# Properties predicted by machine learning for possibly hypothetical materials

## cubic thorium copper fluoride ThCu4F (space group F-43m, #216), (110) surface plane
an ML model of the study of adsorption in HSE06 (starting from r2SCAN's structures) results
energy of sulfur adsorption with the Heyd–Scuseria–Ernzerhof (HSE06) functional: -2.63 eV